These calculated values have been blurred a little, so none is exact

With approximate HSE06, we obtain for a pair made of Al-site C and Al-site Mg (C_{Al}–Mg_{Al}) in alpha-aluminum oxide an E_CBM - E(1−/0) of 3.03 eV.
Calculations on a pair made of Zr-site Ge and Zr-site La (Ge_{Zr}–La_{Zr}) in monoclinic zirconium dioxide with approximate HSE06 yield an E(3−/1−) - E_VBM of 3.54 eV.
Calculations on migration of the H interstitial in fcc iridium with approximate r2SCAN yield a 3D migration barrier of 0.02 eV.
With approximate HSE06, we obtain for a pair made of S-site C and W-site Mo (C_{S}–Mo_{W}) in tungstenite (tungsten disulphide) (space group P6₃/mmc) a binding energy of the complex (positive means attraction) for (C_{S}-Mo_{W})²⁻ from C_{S}²⁻ + Mo_{W}⁰ of -0.16 eV.
Calculations on N-site O (O_{N}) in beta-silicon nitride with approximate HSE06 (remark: the host may rearrange around O_N(-1); the host may rearrange around O_N(-3); some electrons of O_N(-3) may be the host's own) yield an E(3−/1−) - E_VBM of 5.02 eV.
With approximate HSE06, we obtain for a pair made of Hf-site In and Hf-site Sn (In_{Hf}–Sn_{Hf}) in monoclinic hafnia a binding energy of the complex (positive means attraction) for (In_{Hf}-Sn_{Hf})⁰ from In_{Hf}⁰ + Sn_{Hf}⁰ of 0.21 eV.
With approximate HSE06, we obtain for a pair made of Zr-site La and Zr-site Y (La_{Zr}–Y_{Zr}) in HZO (HfZrO₄) (space group Pc) (ordered mixed crystal) (remark: the host may rearrange around La_Zr–Y_Zr(+1)) an E(0/1+) - E_VBM of 0.5 eV.
With approximate HSE06, we obtain for a pair made of a B substitutional and an O substitutional (B_{C}–O_{C}) in diamond (carbon) a binding energy of the complex (positive means attraction) for neutral pair from neutral constituents of 5.63 eV.